Q: What does ML-r²SCAN give for Au3 Cs3 Ga4 Mg2 Ru6 in R-3m, #166?
A: The N(E_F) is 0.488 per eV per atom.

Task: estimate the ML-r²SCAN shifted to the HSE06 gap result for As8 H14 Na1 O24 Sc3 in P-1, #2.
Answer: α_direct at λ = 589 nm 0.0 per μm

Q: What does ML-r²SCAN give for Ba1 Pd2 Sc1 in P4/mmm, #123?
A: The Young's modulus of elasticity is 61 GPa.

Q: What does ML-r²SCAN+rVV10 with HSE06 band edges give for a vacant tin site (Va_{Sn}) in stannous sulfide in Pnma, #62 (remark: further charges may be stable)?
A: The transition level ε(1-/0) measured down from the CBM is 1.17 eV.

Task: estimate the ML-r²SCAN+rVV10 result for Mn1 Se3 Te1 in P-1, #2 (remark: probably metallic, and in good metals electrons carry most of the heat).
Answer: minimum lattice thermal conductivity 0.371 W/(m K)

Task: estimate the ML-r²SCAN+U result for Cu2 O12 W3 Yb1 in Imm2, #44.
Answer: absorption cross section per unit volume of a small sphere in water from 700 to 1350 nm 1.50 μm²/μm³

Task: estimate the ML-r²SCAN result for Ga3 Ge1 Ni4 Ra2 in P-4m2, #115.
Answer: average interband contribution to Im(ε) in the 800–2500 nm range 35.5

Q: What does ML-r²SCAN give for Li2 Pt1 Si3 in P63/mmc, #194?
A: The N(E_F) is 0.118 per eV per atom.